Machine-learning estimates, not calculations

With ML-predicted r2SCAN+rVV10, we obtain for the corundum-structured In2O3(0001)–Nb(110) interface (remark: this method failed a lab check: a work of adhesion's change between two substrates) an ideal work of separation of 3.47 J m-2.
Calculations on the ZnO(11−20)–Li(110) interface with ML-predicted r2SCAN+rVV10 (remark: this method failed a lab check: a work of adhesion's change between two substrates) yield an ideal work of separation of 1.85 J m-2.
Calculations on an Ag(110)/ScNbO4(010) stack with ML-predicted r2SCAN+rVV10 (remark: this method failed a lab check: work of separation) yield an ideal work of separation of 0.69 J m-2.
With ML-predicted r2SCAN+rVV10, we obtain for a RuAl(100)/AlTi4N3(0001) stack an ideal work of separation of 6.07 J m-2.
Calculations on P21/c Sr2B2O5(101) on P21/c TaON(100) with ML-predicted r2SCAN+rVV10 yield an ideal work of separation of 0.67 J m-2.
Calculations on a ZrB12(111)/NiSi2(111) stack with ML-predicted r2SCAN+rVV10 yield an ideal work of separation of 2.79 J m-2.
With ML-predicted r2SCAN+rVV10, we obtain for the LaB6(111)–Ag(111) interface (remark: this method has passed no lab check, and failed one on pairs that react) an ideal work of separation of 1.32 J m-2.
Calculations on a Mo2C(101)/RbHoS2(0001) stack with ML-predicted r2SCAN+rVV10 (remark: this method failed a lab check: work of separation) yield an ideal work of separation of 0.5 J m-2.